ML estimates for materials that may not exist

With ML-HSE06 hybrid DFT, we obtain for Gd$_{6}$Ti$_{4}$Ge$_{2}$O$_{21}$ (No. 4) an electronic part of the relative permittivity (ε$_{el}$) of 4.34.
Calculations on NaGdMnTiO$_{6}$ (No. 7) with ML-r2SCAN meta-GGA yield an optical dielectric constant calculated with r2SCAN of 6.56.
Calculations on ZnCu$_{2}$Si$_{2}$B$_{2}$S$_{7}$ (No. 4) with ML-r2SCAN and HSE06 yield an electronic part of the relative permittivity (ε$_{el}$) of 6.39.
With ML-r2SCAN meta-GGA, we obtain for NaLiSn$_{2}$Br$_{3}$Cl$_{3}$ (No. 146) an electronic part of the relative permittivity (ε$_{el}$) of 3.64.
Calculations on Cu$_{2}$MgZrTe$_{4}$ (No. 82) with ML-r2SCAN meta-GGA yield an optical dielectric constant calculated with r2SCAN of 9.3.
With ML-HSE06 hybrid DFT, we obtain for KNiAsO$_{4}$ (No. 33) an electronic part of the relative permittivity (ε$_{el}$) of 2.84.
Calculations on C$_{32}$H$_{32}$N$_{2}$O$_{4}$S$_{4}$ (No. 2) with ML-r2SCAN meta-GGA yield an optical dielectric constant calculated with r2SCAN of 3.33.
With ML-PBEsol+U, we obtain for AuSb2Xe2F12 (P-1) an electronic part of the relative permittivity (ε$_{el}$) of 2.70.
Calculations on CaTiBi$_{2}$O$_{6}$ (No. 161) with ML-HSE06 hybrid DFT yield an electronic part of the relative permittivity (ε$_{el}$) of 5.23.
With ML-r2SCAN meta-GGA, we obtain for BaCdO$_{2}$ (No. 156) an electronic part of the relative permittivity (ε$_{el}$) of 4.25.
With ML-r2SCAN meta-GGA, we obtain for Cs$_{3}$ZrAtF$_{7}$ (No. 2) an electronic part of the relative permittivity (ε$_{el}$) of 2.44.
With ML-HSE06 hybrid DFT, we obtain for Rb$_{2}$Pb$_{2}$Ge$_{2}$O$_{7}$ (No. 164) an electronic part of the relative permittivity (ε$_{el}$) of 3.32.
Calculations on Li2ZnSiOS3 (Cm) with ML-r2SCAN meta-GGA yield an optical dielectric constant calculated with r2SCAN of 4.05.
Calculations on SrV2S6 (C2/m) with ML-HSE06 hybrid DFT yield an electronic part of the relative permittivity (ε$_{el}$) of 7.50.
Calculations on CuZnW2O8 (P-1) with ML-r2SCAN+U and HSE06 yield an electronic part of the relative permittivity (ε$_{el}$) of 4.56.
With ML-HSE06 hybrid DFT, we obtain for Li$_{4}$BiInO$_{6}$ (No. 5) an electronic part of the relative permittivity (ε$_{el}$) of 3.77.